{"formula": "Zr2CuN", "sg": "Cmcm", "case": "(001) surface", "xc": "ML-r2SCAN", "workfunction [eV]": 3.51}
{"formula": "Ti5MoOs2(10-14) surface", "sg": "P3121", "xc": "ML-r2SCAN", "workfunction [eV]": 3.87}